Machine-learning estimates, not calculations

At the surrogate HSE06 level, Li on Hf's site next to interstitial O in monoclinic HfO2 [P21/c] shows an energy gain upon Li_Hf(-3) + O_i(-2) → Li_Hf–O_i(-5) of -0.7 eV.

At the ML-estimated HSE06 level, the nearest-neighbour configuration of the O interstitial and P occupying one O site in monoclinic ZrO2 shows a binding energy (attraction positive) for P_O(+1) + O_i(-2) → P_O–O_i(-1) of 2.02 eV.

At the ML-HSE06 level, Zn replacing a C atom next to an extra, interstitial N atom in 4H-SiC shows a defect-pair binding energy for Zn_C(-2) + N_i(-1) → Zn_C–N_i(-3) of -0.79 eV.

According to surrogate HSE06, As on N's site next to Ta on Ga's site in wurtzite GaN [P63mc] has a pair binding energy at total charge 0 of 0.45 eV.

At the surrogate HSE06 level, a nearest-neighbor pair of an extra, interstitial hydrogen atom and interstitial copper in α-Al2O3 shows a stabilization energy of the pair in Cu_i(+1) + H_i(-1) → Cu_i–H_i(0) of 1.27 eV.

At the ML-estimated HSE06 level, Y on Hf's site next to interstitial Hf in HfZrO4 [Pc] (an ordered alloy) shows a defect-pair binding energy for Y_Hf(-1) + Hf_i(+4) → Y_Hf–Hf_i(+3) of 0.97 eV.

According to ML-HSE06, substitutional S on the O site with the C interstitial as its nearest neighbour in β-Ga2O3 has a binding energy (positive if they attract) (S_O(+4) + C_i(+2) → S_O–C_i(+6)) of -1.77 eV.